However they are worded, all statements below give machine-learned estimates of the named method's results, not calculations or measurements. Some random noise has been added.

The value we adopt for the ML-predicted HSE interstitial detachment energy (cost of moving the added interstitial far from the cluster, all species neutral) of the Hf_i defect bound to the Zn3V cluster in diamond-cubic germanium is 2.4 eV.
The value we adopt for the ML-predicted HSE binding energy (positive if they attract) (between neutral defects) of a substitutional Sn impurity at the N site paired with a Pt interstitial defect in disilicon dinitride oxide (Cmc2₁, #36) is about 6.4 eV.
We report the ML-predicted r²SCAN work of separation (relaxed, with the impurity staying on whichever surface gives the lower energy) for TiN(001) in contact with TaN(001) (rock salt structure) across an interface containing oxygen at 13.0 atoms per nm² (remark: not checked against measurements) as 0.8 J m⁻².
For MgWO4(-111) (wolframite type) coated with Re(0001), with boron at 6.0 atoms per nm² at the boundary (remark: this method failed a lab check: a work of adhesion's change between two substrates), ML-predicted r²SCAN+rVV10 gives the relaxed work of separation (impurity left on the energetically preferred surface) as 1.3 J m⁻².
According to ML-predicted HSE, the Eb (neutral defects, > 0 is attractive) for a pair made of the O interstitial and a Li-on-Ca substitution (Oᵢ–Li_Ca) in fluorite CaF₂ equals 1.6 eV.
Our ML-predicted r²SCAN estimate of the interfacial segregation energy (energy at the preferred interface site, taking the semiconductor interior as zero) for substitutional aluminum in the interfacial region of YZn (relaxed from COD 1541248)/Si(001) (remark: an idealized interface) is -1.4 eV.
In ML-predicted r²SCAN, the segregation energy (minimum dopant energy over interface sites minus its energy within the semiconductor) associated with a single ruthenium interstitial placed at the Mo3Si (A15)-on-Si(110) interface (remark: an idealized interface) is -2.09 eV.
For a germanium–antimony defect pair (Ge(Si)–Sb(O)) in quartz (SiO₂) (P3₂21), the ML-predicted HSE binding energy (positive if they attract) (between neutral defects) is 0.52 eV.
Based on ML-predicted HSE, the complex binding energy (positive if bound) for neutral pair from neutral constituents for an aluminum–chromium defect pair (Al_Si–Cr_Si) in zinc blende Si0.5Ge0.5 (F-43m, no. 216, alloy in an ordered configuration) is estimated at 0.5 eV.
As for the zirconium–sulfur complex (Zr_Ga–S_i) in zinc-blende gallium antimonide (F-43m, cubic), the association energy (positive if bound) for neutral defects with ML-predicted HSE comes out at 1.7 eV.
As for the defect in diamond-cubic germanium made by adding a single fluorine interstitial to a vacancy decorated with two P on adjacent substitutional sites, the attachment energy (one extra neutral interstitial joining a neutral cluster, positive if bound) with ML-predicted HSE comes out at 1.63 eV.
The ML-predicted r²SCAN prediction for the solute segregation energy (energy with the dopant at its preferred interface site less that with it in the semiconductor) of a single scandium interstitial in the interfacial region of V5Si3/Ge(001) (remark: an idealized interface) is about -2.8 eV.
For reference, the ML-predicted r²SCAN minimum segregation energy (interface minus semiconductor interior, at the most favourable site) for cobalt at an interstitial site in the interfacial region of Zr5Si3 (Mn5Si3 type)/Si(111) (remark: an idealized interface) is -2.5 eV.
Within the ML-predicted HSE approximation, the binding energy (neutral defects, isolated defects minus complex) for the Co interstitial neighboring a Sb-on-O substitution in cuprite Cu2O takes the value 1.41 eV.
We consider the Au(111)/NbC(110) (rock salt type) boundary decorated with a sheet density of 1.1e15 oxygen atoms per cm² (remark: not checked against measurements), for which the ML-predicted r²SCAN relaxed work of adhesion is 0.1 J m⁻².
With ML-predicted HSE, the binding energy (positive if they attract) (between neutral defects) for the copper-fluorine pair (Cu_{Ge}–F_{Ge}) in α-Ge is 1.6 eV.
